{"compound": "HfTi4Ir", "space_group": "C2/m", "system": "Ti and Ir on each other's sites, charge: 0", "method": "ML-DFT-r2SCAN", "formation energy of a close antisite pair [eV]": 0.98}
{"compound": "Hf₂Au on a ZnO(0001̄) substrate", "method": "ML-r2SCAN with HSE06 band edges", "remark": "this method failed a lab check", "E_c − E_F at the interface [eV]": -0.11}
{"compound": "Sr₂MnWO₆", "space_group": "P2₁/c", "system": "(101̄) slab, from the bulk band edges", "method": "ML-r2SCAN+U", "IP [eV]": 5.33}
{"compound": "a-Sb₆₇S₁₉Ge₁₄", "method": "ML-r2SCAN+D3", "remark": "a learned potential made the glass", "E_form [eV atom⁻¹]": -0.02}